Estimated by a model fitted to DFT

At the ML-predicted r2SCAN+rVV10 level, Pm-3m ScRh3(100) on F-43m ZnS(100) (remark: this method failed a lab check: work of separation) shows a separation work of 2.76 J/m2.

According to ML-predicted r2SCAN+rVV10, TiN(100) on IrSi(101) has a separation work of 1.9 J/m2.

At the ML-predicted r2SCAN+rVV10 level, a film of Ag(111) on C-terminated Ti3AlC(001) (antiperovskite type) (remark: this method has passed no lab check, and failed one on pairs that react) shows an ideal work of separation (W_sep) of 2.06 J/m2.

At the ML-predicted r2SCAN+rVV10 level, Im-3m Nb(110) on Cmc21 Al4CO4(010) (remark: this method failed a lab check: work of separation) shows a separation work of 1.75 J/m2.

According to ML-predicted r2SCAN+rVV10, InBi(001) on ScNi2(100) has a separation work of 2.08 J/m2.

At the ML-predicted r2SCAN+rVV10 level, Fm-3m ScB12(110) on Immm CsS(101) (remark: this method failed a lab check: work of separation) shows a separation work of 1.02 J/m2.

According to ML-predicted r2SCAN+rVV10, ThSe(100) on TiO2(100) (P42/mnm) (remark: this method failed a lab check: work of separation) has a separation work of 1.66 J/m2.

At the ML-predicted r2SCAN+rVV10 level, LaH2(111) on PtTe(0001) shows a separation work of 1.98 J/m2.

According to ML-predicted r2SCAN+rVV10, R-3m RbNdSe2(10-14) on P63mc BeO(11-20) has a separation work of 0.47 J/m2.

According to ML-predicted r2SCAN+rVV10, YRh2(100) on HfN(100) has a separation work of 2.81 J/m2.

According to ML-predicted r2SCAN+rVV10, hexagonal CdS(11-20) on PbSe(100) has a separation work of 0.38 J/m2.

At the ML-predicted r2SCAN+rVV10 level, YB2(10-11) on YPtSb(110) (remark: this method failed a lab check: work of separation) shows a separation work of 1.97 J/m2.